Surrogate-model predictions

With estimated HSE06, we obtain for the complex formed by a nitrogen substitutional on oxygen and a strontium substitutional on scandium in cubic scandium sesquioxide a complex binding energy ((N_O–Sr_Sc)[1+] from N_O[2+] + Sr_Sc[1-], positive = bound) of 0.93 eV.
With surrogate HSE06, we obtain for the complex formed by a lutetium substitutional on zinc and hydrogen at an interstitial site in wurtzite zinc monoxide in #186 a complex binding energy ((Lu_Zn–Hᵢ)[0] from Lu_Zn[1+] + Hᵢ[1+] + 2 e⁻, positive = bound) of -0.27 eV.
With ML-estimated HSE06, we obtain for the complex formed by a molybdenum substitutional on gallium and a sulfur substitutional on oxygen in beta-gallium sesquioxide a complex binding energy (Fermi energy at the conduction band edge, positive = bound) of 0.06 eV.
With surrogate r²SCAN, we obtain for helium diffusing interstitially in zinc telluride in #216 (zinc-blende, q=0) a migration barrier of 0.64 eV.
Calculations on the complex formed by a germanium substitutional on titanium and a tin substitutional on titanium in rutile titanium(IV) oxide in #136 with surrogate HSE06 yield a complex binding energy ((Ge_Ti–Sn_Ti)[0] from Ge_Ti[0] + Sn_Ti[0], positive = bound) of -0.09 eV.
Calculations on tungsten diffusing interstitially in tin(II) oxide in #129 (tetragonal, q=+1) with ML-estimated HSE06 yield a migration barrier of 1.15 eV.
Calculations on the complex formed by a lanthanum substitutional on indium and an yttrium substitutional on gallium in CuAu-I ordered In₀.₅Ga₀.₅As in #115 (alloy in an ordered configuration) with estimated HSE06 yield a complex binding energy (neutral pair from neutral constituents, positive = bound) of -0.1 eV.
With ML-predicted HSE06, we obtain for the complex formed by a calcium substitutional on indium and a missing oxygen atom in bixbyite diindium trioxide a complex binding energy (neutral pair from neutral constituents, positive = bound) of 2.93 eV.
With ML-predicted r²SCAN, we obtain for molybdenum diffusing interstitially in zirconium(IV) oxide in #137 (tetragonal, q=+2) a migration barrier of 2.23 eV.
With ML-predicted HSE06, we obtain for the complex formed by a manganese substitutional on hafnium and a niobium substitutional on hafnium in monoclinic hafnium(IV) oxide a complex binding energy ((Mn_Hf–Nb_Hf)[1+] from Mn_Hf[0] + Nb_Hf[1+], positive = bound) of 0.1 eV.
With surrogate HSE06, we obtain for the complex formed by a nickel substitutional on beryllium and vanadium at an interstitial site in wurtzite beryllium monoxide a complex binding energy ((Ni_Be–vanadiumᵢ)[3-] from Ni_Be[2-] + vanadiumᵢ[1-], positive = bound) of 0.81 eV.
Calculations on P on N's site next to Si on N's site in wurtzite GaN in P63mc with ML-predicted HSE06 yield a complex binding energy (neutral pair from neutral constituents, positive = bound) of 0.42 eV.
With ML-predicted HSE06, we obtain for Mo on Al's site next to Si on Al's site in α-Al2O3 in R-3c a complex binding energy (Fermi energy at the valence band edge, positive = bound) of -1.19 eV.
Calculations on the complex formed by a barium substitutional and vanadium at an interstitial site in diamond cubic elemental silicon in #227 with estimated HSE06 yield a complex binding energy ((Ba_Si–vanadiumᵢ)[1-] from Ba_Si[1-] + vanadiumᵢ[0], positive = bound) of 1.62 eV.
Calculations on the complex formed by a germanium substitutional on calcium and a native fluorine interstitial in fluorite calcium difluoride with surrogate HSE06 (remark: shallow levels aren't counted) yield a (2+/1+) level relative to the valence band maximum of 0.66 eV.
With ML-estimated HSE06, we obtain for Be on Ga's site next to a vacancy of Zn in InGaZnO4 in P2/m (an ordered alloy) (remark: shallow levels aren't counted) a (0/2-) level relative to the valence band maximum of 1.54 eV.
With surrogate HSE06, we obtain for the complex formed by a scandium substitutional on gallium and a missing gallium atom in ZB gallium monoarsenide a complex binding energy ((Sc_Ga–v_Ga)[0] from Sc_Ga[0] + v_Ga[0], positive = bound) of 0.14 eV.
With ML-predicted HSE06, we obtain for the complex formed by a sulfur substitutional on arsenic and potassium at an interstitial site in cubic boron monoarsenide a complex binding energy ((S_As–Kᵢ)[0] from S_As[1-] + Kᵢ[1+], positive = bound) of 0.96 eV.
Calculations on Cl migration by the interstitial mechanism in WS2 in P63/mmc (bulk 2H, charge -1) with estimated r²SCAN yield a migration barrier of 1.12 eV.
Calculations on the complex formed by a rhenium substitutional on lanthanum and a silicon substitutional on lanthanum in rhombohedral perovskite lanthanum aluminium oxide with surrogate HSE06 yield a complex binding energy (neutral pair from neutral constituents, positive = bound) of 1.14 eV.
With surrogate HSE06, we obtain for the complex formed by a silicon substitutional on yttrium and cobalt at an interstitial site in C-type yttrium sesquioxide (remark: shallow levels aren't counted) a (2-/3-) level relative to the valence band maximum of 5.53 eV.
Calculations on phosphorus diffusing interstitially in aluminium arsenide in #216 (zinc-blende, q=-1) with estimated r²SCAN yield a migration barrier of 1.02 eV.
With estimated HSE06, we obtain for the complex formed by a phosphorus substitutional on oxygen and an yttrium substitutional on hafnium in ordered Hf₀.₅Zr₀.₅O₂ in #7 (alloy in an ordered configuration) (remark: shallow levels aren't counted) a (6+/4+) level relative to the valence band maximum of 1.52 eV.
With ML-estimated HSE06, we obtain for Si on Ga's site next to interstitial Cu in zinc-blende GaP in F-43m (remark: shallow levels aren't counted) a (2+/0) level relative to the valence band maximum of 1.38 eV.